Estimates for ideal, clean interfaces

{"compound": "Pb(111)/Na₂O(111) interface", "method": "surrogate r2SCAN+rVV10", "remark": "this method failed a lab check: a work of adhesion's change between two substrates", "interfacial cleavage energy [J m-2]": 0.43}
{"compound": "Nb₂GaC(0001)/CdP₂(110)", "method": "surrogate r2SCAN+rVV10", "remark": "this method failed a lab check: work of separation", "work of separation (WoS) [J m-2]": 2.9}
{"compound": "Al(001) on ZrO2(001) (baddeleyite structure)", "method": "surrogate r2SCAN+rVV10", "remark": "this method failed a lab check: a work of adhesion's change between two substrates", "interfacial cleavage energy [J m-2]": 1.31}
{"compound": "ScS(100)/LaRh₂(110)", "method": "surrogate r2SCAN+rVV10", "work of separation (WoS) [J m-2]": 2.39}
{"compound": "cubic GaN(110)/Mg₂Si(110)", "method": "surrogate r2SCAN+rVV10", "work of separation (WoS) [J m-2]": 2.25}
{"compound": "R-3m Bi(01-15) on P-3m1 CaCd2As2(0001)", "method": "surrogate r2SCAN+rVV10", "remark": "this method failed a lab check: work of separation", "work of separation (WoS) [J m-2]": 0.53}
{"compound": "Cu₂SnTe₃(010)/W₅Si₃(101)", "method": "surrogate r2SCAN+rVV10", "work of separation (WoS) [J m-2]": 2.02}
{"compound": "SiC(100) [F4̄3m]/CdZnTe₂(001) [zincblende (100)]", "method": "surrogate r2SCAN+rVV10", "work of separation (WoS) [J m-2]": 2.04}
{"compound": "rhombohedral CuAlO₂(011̄2)/FeSe₂(010)", "method": "surrogate r2SCAN+rVV10", "work of separation (WoS) [J m-2]": 0.5}
{"compound": "NbGe₂(101̄0)/monoclinic BiVO₄(010)", "method": "surrogate r2SCAN+rVV10", "remark": "this method failed a lab check: work of separation", "work of separation (WoS) [J m-2]": 1.55}
{"compound": "Yb(110)/NaI(110)", "method": "surrogate r2SCAN+rVV10", "remark": "this method failed a lab check: work of separation", "work of separation (WoS) [J m-2]": 0.45}
{"compound": "ZrSi(010)/V(100)", "method": "surrogate r2SCAN+rVV10", "work of separation (WoS) [J m-2]": 3.68}
{"compound": "BaAg₂(112)/ScGe(111)", "method": "surrogate r2SCAN+rVV10", "work of separation (WoS) [J m-2]": 1.3}
{"compound": "Nb₅Ge₃(211)/Cu(110)", "method": "surrogate r2SCAN+rVV10", "work of separation (WoS) [J m-2]": 3.41}
{"compound": "LaPb₃(100)/ZrN(100)", "method": "surrogate r2SCAN+rVV10", "work of separation (WoS) [J m-2]": 1.31}
{"compound": "PdAs₂(100)/LaSe(100)", "method": "surrogate r2SCAN+rVV10", "work of separation (WoS) [J m-2]": 2.07}
{"compound": "P3221 CaIr2P2(10-10) on I-42m Ag2BaGeS4(001)", "method": "surrogate r2SCAN+rVV10", "work of separation (WoS) [J m-2]": 1.1}
{"compound": "CaWO₄(001)/Sr₂Ta₂O₇(010)", "method": "surrogate r2SCAN+rVV10", "work of separation (WoS) [J m-2]": 0.47}
{"compound": "ScRh₃(100)/HfSiO₄(101)", "method": "surrogate r2SCAN+rVV10", "remark": "this method failed a lab check: work of separation", "work of separation (WoS) [J m-2]": 1.97}
{"compound": "Li(100)/Mo₃Ge(100)", "method": "surrogate r2SCAN+rVV10", "work of separation (WoS) [J m-2]": 2.24}
{"compound": "NiMnSb(110)/Ta₂Se₃(101̄)", "method": "surrogate r2SCAN+rVV10", "work of separation (WoS) [J m-2]": 0.88}
{"compound": "Ag(111)/ZnTe(110)", "method": "surrogate r2SCAN+rVV10", "remark": "this method failed a lab check: work of separation", "work of separation (WoS) [J m-2]": 0.78}
{"compound": "AlInAs₂(100) [zincblende (110)]/cubic GeTe(111)", "method": "surrogate r2SCAN+rVV10", "work of separation (WoS) [J m-2]": 0.55}
{"compound": "Fm-3m TiN(100) on R-3m NaInS2(10-11)", "method": "surrogate r2SCAN+rVV10", "remark": "this method failed a lab check: work of separation", "work of separation (WoS) [J m-2]": 0.52}
{"compound": "Ta₂C(011̄1)/FePt(100)", "method": "surrogate r2SCAN+rVV10", "work of separation (WoS) [J m-2]": 5.02}
{"compound": "TiGa₃(001)/ZrNi₃(101̄0)", "method": "surrogate r2SCAN+rVV10", "work of separation (WoS) [J m-2]": 3.98}
{"compound": "NbAs(001)/Ti₂GaC(0001)", "method": "surrogate r2SCAN+rVV10", "work of separation (WoS) [J m-2]": 4.21}
{"compound": "MnIr(110)/GaAs(111)A", "method": "surrogate r2SCAN+rVV10", "remark": "this method failed a lab check: work of separation", "work of separation (WoS) [J m-2]": 2.34}
{"compound": "NbRh₃(110)/Cr₂AlC(0001)", "method": "surrogate r2SCAN+rVV10", "work of separation (WoS) [J m-2]": 5.1}
{"compound": "Co₂FeAl(100)/RuTe₂(100)", "method": "surrogate r2SCAN+rVV10", "remark": "this method failed a lab check: work of separation", "work of separation (WoS) [J m-2]": 2.25}
{"compound": "PdCoO₂(011̄2)/CuAu(001)", "method": "surrogate r2SCAN+rVV10", "work of separation (WoS) [J m-2]": 2.37}
{"compound": "ThOSe(001)/PtP₂(100)", "method": "surrogate r2SCAN+rVV10", "work of separation (WoS) [J m-2]": 1.22}